Estimates, from a fitted model

Columns: ML-estimated volume per atom V₀ [Å³]; ML-estimated thermal conductivity [W/mK]; ML-estimated linear thermal expansion coefficient [10⁻⁶/K]; ML-estimated enthalpy of formation from the elements [eV/atom]
Cu3Ca2Ba2DyO8: 13.92 2.22 14 -2.5
Ta6Tl2Ge3MoO24: 14.07 1.96 3.2 -2.5
Co2CuGe2: 12.93 30.9 13 -0.16
BaSr2C2Cl2O6: 16.36 1.08 21 -2.6
PbC2S2As2: 21.5 1.47 18 0.15
NaHgO9P3: 13.10 1.53 15 -2.1
GeNbAs: 16.82 7.7 10 -0.56
NiH4NF3: 8.33 2.85 23 -1.4
Br8Cl6HN2O3Os: 25.3 0.86 32 -0.26
BaH10C4SO2: 10.31 1.43 27 -0.59
LaBa3Te2O9 [C2/c, No. 15]: 17.61 1.06 14 -2.6
PbNa2Ge2H2O8: 12.15 1.69 14 -1.6
KMgB3H12: 10.49 3.39 28 -0.27
Au2Se1.97Mo0.03O7: 14.53 2.20 19 -0.51
Mn0.02Fe0.98WC2: 9.52 20.1 7.2 -0.05
YPCo2: 14.85 6.7 11 -0.9
Bi3B2Se6F3: 22.8 0.84 17 -1.0
Au3Ga2K: 20.6 23.2 21 -0.31
ScCeC: 20.9 7.5 8 -0.53
AuY3O6: 13.53 3.39 9 -3.0
Ca5Sb12Rh19: 18.31 10.9 12 -0.65
Ca1.6Nd0.4CoO4 [I4/mmm, No. 139]: 12.21 2.52 11 -2.5
LiDyP2H2CO7: 11.24 1.69 15 -2.3
W23Y6: 18.32 34.0 5.8 0.08
BCa4Y: 34.4 6.3 18 -0.17
Si9RuPt7Au3: 15.30 9.2 10 -0.48
MgPtGe: 16.65 21.4 14 -0.66
Sn2Fe2Er: 19.34 5.8 13 -0.31
Fe5C2: 9.40 12.6 5.5 0.07
MnPrCsSe3: 32.0 0.86 19 -1.6
SrPK5C4N2O4: 18.56 1.17 25 -1.3
Si3N3.84P0.16: 10.87 41.4 2.5 -1.2